Estimates, from a fitted model

For each compound: ML-estimated formation enthalpy [eV/atom]; ML-estimated Debye temperature [kelvin]
Zn3I: -0.30, 187
Cu2MoO5: -1.39, 321
Hg3P2: 0.01, 138
SrAlCo4: -0.11, 314
CsMgH3: -0.35, 285
K0.15Rb0.85Cl: -2.25, 174
Cs3BaTiGa3O9: -2.49, 299
Pb0.8Sr0.2S [Fm-3m, cubic]: -0.88, 209